{"formula": "AuGa/AlAs (001) stack", "xc": "ML-DFT-r2SCAN", "interface energy [J/m²]": 0.71}
{"formula": "tetragonal Te₁₃O₁₆", "sg": "I-42m", "xc": "ML-r2SCAN+U", "shear modulus [GPa]": 14.4}
{"formula": "a-Zn₀.₅₇Al₀.₃₇Ti₀.₀₆O₀.₆₄N₀.₄₁", "xc": "an ML model of a learned potential", "density [g/cm³]": 3.78}
{"formula": "tetragonal Fe₂YB₂C", "sg": "I4/mmm", "xc": "ML-DFT-r2SCAN", "remark": "without LO-TO splitting", "top optical phonon [cm-1]": 1239}
{"formula": "monoclinic SnInPt₄", "sg": "Cm", "xc": "ML-DFT-r2SCAN", "estimated band gap [eV]": 0.00}
{"formula": "Ag (111)/LaOCl (001) interface", "xc": "ML-r2SCAN+rVV10 with HSE06 band edges", "electron barrier [eV]": 1.64}
{"formula": "V35In4Si8C14", "sg": "P4/nmm", "xc": "ML-DFT-r2SCAN", "shear modulus [GPa]": 122}
{"formula": "tetragonal LiCsTe", "sg": "P4/nmm", "xc": "ML-r2SCAN+rVV10", "mean lattice thermal conductivity with one isotope of each element at 300 K by the Boltzmann equation in r2SCAN [W/(m K)]": 1.68}
{"formula": "cubic InCr₄Sc", "sg": "F-43m", "xc": "ML-DFT-r2SCAN", "plasma frequency [eV]": 2.19}
{"formula": "tetragonal Rh₂MgP₂", "sg": "I4/mmm", "xc": "ML-DFT-r2SCAN", "estimated band gap [eV]": 0.00}
{"formula": "Pb2CoGeS4", "sg": "Pc", "xc": "ML-r2SCAN and HSE06", "static permittivity": 22.7}
{"formula": "Fm-3m Cu(110) on P42/ncm BCl(001), fit 2", "xc": "ML-r2SCAN+rVV10 with HSE06 band edges", "remark": "this method failed a lab check", "electron barrier [eV]": 1.52}